CsAuCl₃ (112)/SnSe₂ (0001) heterojunction by ML-r²SCAN+rVV10 with HSE06 band edges → conduction offset (film less substrate) -0.22 eV
GaNa₃S₃ (space group P2₁/c, #14) by ML-DFT (r2SCAN) → r2SCAN gap without the coupling 3.53 eV
K2MgZr2Se6 (space group C2/m) by ML-r²SCAN+SOC → valence spin splitting 0.00 meV
C₂₀H₂₀B₄O₆S₂ (space group P1̄, #2) by ML-r²SCAN+rVV10 shifted to the HSE06 gap → efficiency of an ideal solar cell 0.5 μm thick by direct absorption 0.3 %
VGeIrGa (space group F-43m) by ML-DFT (r2SCAN) → colour CIELAB (L*) 74.0
Au₃RhMg₆ (space group P2₁/m, #11) by ML-DFT (r2SCAN) → density 7.82 g/cm³
Y₄N₂SeO₂ (space group C2/m, #12), at a temperature of 300 K by ML-DFT (r2SCAN) → tunnelling percent of conductivity 2.2
Mo₅Al₅Si₆ (space group Amm2, #38) by ML-DFT (r2SCAN) → resistivity times mean free path along best axis 24.3 ×10⁻¹⁶ Ω m²
Tl₉Hf₂TeSe₂S₁₀ (space group P321, #150) by ML-r²SCAN+rVV10 shifted to the HSE06 gap → refractive index at long wavelengths 3.01
Li2CuAs (space group F-43m) by ML-r²SCAN+rVV10 → Debye temperature of the mean phonon frequency 455 K
Zn₄Rh₃MgIn₂ (space group P4̄m2, #115) by ML-DFT (r2SCAN) → interband ε2 (1.5 eV) 16.7
GaPO3Te (space group P1) by ML-r²SCAN+rVV10 → highest phonon frequency 1175 cm-1